Within ML-r2SCAN+rVV10, YHfZnInP₄ in I-42d is found to have a B0 of 74 GPa. Within ML-r2SCAN+rVV10 with HSE06 band edges, Mg(0001) on hexagonal CdSe(11-20) (remark: this method failed a lab check) is found to have an n-type barrier height of -0.2 eV. Within ML-r²SCAN, Be2GeSiN4 in I-4 is found to have a high-frequency dielectric constant ε∞ (r2SCAN) of 4.7. Nb on Ti's site in SrTiN2 in R-3m was studied in ML-HSE (remark: further charges may be stable), where its (0/1+) thermodynamic transition level above the valence band edge equals 1.0 eV. La₄Ti₅Ge₄O₂₂ in C2/m was studied in ML-r2SCAN+U, where its average electron effective mass equals 2.3 m₀. A Zr(Pr) center in LiPrO₂ in P2₁/c was studied in ML-DD-RSH-CAM (remark: further charges may be stable; 4f levels left out), where its (0/1+) thermodynamic transition level above the valence band edge equals 5.2 eV. A V(Rb) center in RbLaS₂ in R-3m (in the growth environment that most promotes this defect) was studied in ML-r2SCAN+rVV10 with HSE06 band edges (remark: further charges may be stable), where its defect formation energy E^f for a mid-gap Fermi level equals 0.3 eV. Within ML-r²SCAN, YPdCuGa₂ in I-4m2 is found to have a B0 of 108 GPa.